Estimates, from a fitted model

Columns: ML-estimated thermal conductivity [W/(m K)]; ML-estimated linear thermal expansion coefficient [ppm/°C]; ML-estimated melting temperature [kelvin]
Nb<sub>2</sub>PdS<sub>6</sub>: 13.0 12.5 1448
Nb<sub>0.528</sub>Ta<sub>0.6</sub>Se<sub>2</sub>: 3.57 10.9 1645
Tl<sub>2</sub>AgI<sub>2.97</sub>Br<sub>0.03</sub>: 0.209 29.7 627
Al<sub>5</sub>Dy<sub>3</sub>O<sub>12</sub>: 9.2 7.2 2236
Cd<sub>2</sub>Si: 7.4 16.2 854
MoSe<sub>1.7</sub>S<sub>0.3</sub>: 21.5 8.9 1454
MgGeP2: 21.5 4.3 1318
GdCl2.94Br0.06: 1.29 22.0 926
BaAgSO: 1.18 16.3 1276
Gd<sub>2.9</sub>Pb<sub>0.1</sub>Fe<sub>5</sub>O<sub>12</sub> (Ia-3d): 4.47 7.9 1857
Si0.8Sn0.2: 28.9 3.2 1224
ScBiS3: 1.11 11.7 1381
B<sub>2</sub>Fe<sub>5</sub>Pt: 10.4 10.4 1572
RbNdScCo: 6.6 22.4 827
BFeInTe<sub>4</sub>: 1.71 10.3 1005
DyCd3P3: 2.77 10.8 1314
TbAsTe: 1.72 13.2 1804
CeTl3Bi3O8: 1.08 15.7 1099
F<sub>2</sub>LiTl (I4/mcm): 0.96 30.3 722
CrAs<sub>1.94</sub>P<sub>0.06</sub>: 4.13 11.8 1322
CGe: 536 3.4 2030
Al<sub>2</sub>Ni: 91 11.9 1486
HgTe<sub>2</sub>Zr<sub>6</sub>: 6.9 10.6 1916
LaNi<sub>4</sub>P<sub>12</sub>: 7.9 9.5 1403
Ga<sub>0.89</sub>Sb<sub>1.11</sub>Te<sub>0.015</sub>: 5.7 7.9 840
Sr4TmB3O10: 1.60 9.8 1803
Ta<sub>0.97</sub>Zr<sub>0.03</sub>: 43.5 6.5 3112
As<sub>12</sub>Co<sub>4</sub>Pt: 6.9 9.2 1326
Ca<sub>0.72</sub>Mg<sub>0.28</sub>CO<sub>3</sub>: 2.81 14.9 1284
MnRuS<sub>4</sub>: 6.4 9.5 1340
Li<sub>0.66</sub>Ag<sub>0.34</sub>InSe<sub>2</sub>: 1.34 9.8 1104
Ta<sub>0.782</sub>Mo<sub>0.138</sub>As: 6.8 7.8 2134